* TlBa₂KGeBr₄ (P1̄): ML-r2SCAN+rVV10 heat of formation -1.70 eV atom⁻¹
* non-crystalline 65.3SnO₂·20.7ZrO₂·10.4HfO₂·3.6In₂O₃: ML-r2SCAN+rVV10 (remark: a learned potential made the glass) formation energy -2.32 eV atom⁻¹
* NbFr₂Br₄F₂ (C2/m): ML-r2SCAN+rVV10 effective mass of holes 35 m₀
* Hg₀.₅Cd₀.₃₁₂₅Mg₀.₁₈₇₅Se/GaSb heterojunction on GaAs₀.₁₈₇₅Sb₀.₈₁₂₅(001): ML-HSE06+SOC (remark: this method failed a lab check) ΔEc (GaSb relative to Hg₀.₅Cd₀.₃₁₂₅Mg₀.₁₈₇₅Se) 1.02 eV
* amorphous SiO₂/HfO₂ with a mixed-oxide dipole layer (75% Pb, 25% Mo): ML-DFT-r2SCAN (remark: a learned potential made the glass; this method failed a lab check; the HfO2 is largely crystalline) ΔVT -0.751 V
* barium strontium molybdenum oxide (Ba₂SrMoO₆) (Fm3̄m): ML-DFT-HSE06 ε_inf 4.11
* crystalline Ir₃Ag deposited on amorphous ZrO₂: ML-DFT-r2SCAN (remark: a learned potential made the glass; this method failed a lab check) effective workfunction Φ_eff 4.80 eV
* beryllium manganese nickel germanide (BeMnNiGe₂) (P4/mmm), (001) facet: ML-DFT-r2SCAN surface energy γ 0.99 J/m²
* Ni₂V₃WP₆O₂₄ (P1): ML-DFT-HSE06 predicted electronic band gap 1.75 eV
* yttrium nickel copper germanide (YNiCuGe₂) (I4̄m2): ML-DFT-r2SCAN heat of formation -0.62 eV atom⁻¹
* PbSnO₃/Y₀.₅Bi₀.₅Al₀.₂₅Lu₀.₇₅O₃ heterojunction on SrZr₀.₅Hf₀.₅O₃(001): an ML model of a dielectric-dependent hybrid+SOC (remark: this method failed a lab check) ΔEc (Y₀.₅Bi₀.₅Al₀.₂₅Lu₀.₇₅O₃ relative to PbSnO₃) 1.52 eV
* amorphous Si50Mg33Al17 oxide: ML-DFT-HSE06 (remark: a learned potential made the glass) predicted electronic band gap taking tail states into account 5.44 eV
* La₂Ru₂Ag intermetallic (P4/mbm): ML-DFT-r2SCAN heat of formation -0.10 eV atom⁻¹
* GaCl₃O₉ (P6₃), oxygen self-interstitial (Oᵢ): ML-DD-RSH-CAM (remark: further charges may be stable) E(+/0) - E_VBM 3.35 eV
* double-layer PdPS: ML-r2SCAN+rVV10 (remark: this method failed a lab check) energy per unit area required to separate the layers 0.440 J/m²
* EuZrBi intermetallic (P4/nmm), (001) facet: ML-r2SCAN+rVV10 work function φ 2.25 eV
* ordered Sr₀.₅Ca₀.₅Ag (Pmma), Ag–Sr antisite pair, charge: 0: ML-DFT-r2SCAN close anti-site pair energy 1.87 eV
* AgBiOSe (P4/nmm): ML-r2SCAN+rVV10 bulk modulus K 87 GPa
* GaAgSi₂As₄ (I4̄2m): ML-GW (G0W0@HSE06) predicted electronic band gap 0.42 eV
* lanthanum arsenide (LaAs₂) (C2/c), arsenic vacancy hopping, path: the easiest: ML-r2SCAN on a learned potential's paths activation energy for migration 0.69 eV
* non-crystalline Sr₂₂As₇Sb₃₆Te₃₅: ML-r2SCAN+rVV10 (remark: a learned potential made the glass) formation energy -0.49 eV atom⁻¹
* Mg₃Mo intermetallic (P1̄): ML-DFT-r2SCAN bulk modulus K 58 GPa
* MoCoSe₄O₄F₈ (P2): ML-DFT-r2SCAN predicted electronic band gap 0.94 eV
* BeBiAsO6 (P312): ML-r2SCAN+U effective mass of holes 2.57 m₀